These calculated values have been blurred a little, so none is exact.

Note that the approximate HSE06 hybrid DFT complex binding energy for EF at the VBM (energy released on pairing) for Si on B's site next to interstitial H in cubic BAs (F-43m) is -0.57 eV.
Using approximate r2SCAN meta-GGA, we find that the complex binding energy for Ca_Hf[0] + Si_Hf[1+] → (Ca_Hf–Si_Hf)[1+] (energy released on pairing) for silicon at the hafnium position next to calcium at the hafnium position in monoclinic HfO2 (remark: the host may rearrange around Ca_Hf–Si_Hf(+1); a lower state of Ca_Hf–Si_Hf(+1) may be missing; the host may rearrange around Ca_Hf(0)) is 1.35 eV.
Note on hydrogen in an interstitial position next to aluminum at the hafnium position in polar orthorhombic HfO2 (Pca21): complex binding energy for EF at the CBM (energy released on pairing) with approximate HSE06 hybrid DFT is about -0.22 eV.
In this work, the complex binding energy for Zr_Ga[1+] + H_i[1+] + 2 e⁻ → (Zr_Ga–H_i)[0] (energy released on pairing) for hydrogen in an interstitial position next to zirconium at the gallium position in β-Ga2O3 at the approximate HSE06 hybrid DFT level is 0.00 eV.
The approximate HSE06 hybrid DFT value of the complex binding energy for Al_Si[1-] + Ge_Si[0] → (Al_Si–Ge_Si)[1-] (energy released on pairing) for germanium at the silicon position next to aluminum at the silicon position in 4H-CSi (P63mc) is -0.2 eV.
We report the approximate HSE06 hybrid DFT complex binding energy for EF at midgap (energy released on pairing) for Ga on As's site next to N on As's site in zinc-blende GaAs (F-43m) as about 0.6 eV.
For fluorine in an interstitial position next to aluminum at the silicon position in alpha-quartz O2Si (P3221) (remark: Al_Si–F_i can rearrange into a lower defect; F_i can rearrange into a lower defect), we find the approximate HSE06 hybrid DFT complex binding energy for EF at midgap (energy released on pairing) to be about -0.9 eV.
Result for lithium at the zinc position next to copper at the zinc position in OZn (remark: Li_Zn probably holds its hole too weakly here), approximate HSE06 hybrid DFT level, complex binding energy for EF at the CBM (energy released on pairing): -0.4 eV.
This section concerns sulfur at the oxygen position next to beryllium at the gallium position in monoclinic Ga2O3, whose complex binding energy for EF at midgap (energy released on pairing) in approximate HSE06 hybrid DFT is about 0.86 eV.
Checked the approximate HSE06 hybrid DFT complex binding energy for Zn_Al[0] + Cu_i[2+] → (Zn_Al–Cu_i)[2+] (energy released on pairing) for copper in an interstitial position next to zinc at the aluminum position in α-Al2O3 (R-3c) (remark: Zn_Al–Cu_i(+2) can rearrange into a lower defect; Zn_Al–Cu_i can rearrange into a lower defect) and got 1.3 eV.
Note that the approximate HSE06 hybrid DFT complex binding energy for Si_B[1-] + v_N[0] → (Si_B–v_N)[1-] (energy released on pairing) for a missing nitrogen atom next to silicon at the boron position in hexagonal BN is 4.59 eV.
If approximate HSE06 hybrid DFT is used for tin at the silicon position next to phosphorus at the silicon position in alpha-quartz O2Si (P3221), the resulting complex binding energy for P_Si[1+] + Sn_Si[1-] → (P_Si–Sn_Si)[0] (energy released on pairing) is about 1.79 eV.
Result for an antimony-vacancy complex in Si (remark: the host may rearrange around v_Si(-2)), approximate r2SCAN meta-GGA level, complex binding energy for Sb_Si[1+] + v_Si[2-] → (Sb_Si–v_Si)[1-] (energy released on pairing): 1.8 eV.
The complex binding energy for Ca_Al[2+] + Ga_Al[0] → (Ca_Al–Ga_Al)[2+] (energy released on pairing) for Ca on Al's site next to Ga on Al's site in alpha-Al2O3 (R-3c), according to approximate PBE0, is about 0.42 eV.
The short answer is that the approximate HSE06 hybrid DFT complex binding energy for EF at the CBM (energy released on pairing) for Ca on Hf's site next to W on Hf's site in monoclinic HfO2 (P21/c) (remark: some electrons of W_Hf(-3) may be the host's own) is about -0.7 eV.
Approximate r2SCAN meta-GGA puts the complex binding energy for Al_B[0] + Si_B[0] → (Al_B–Si_B)[0] (energy released on pairing) for silicon at the boron position next to aluminum at the boron position in hexagonal BN at 0.5 eV.
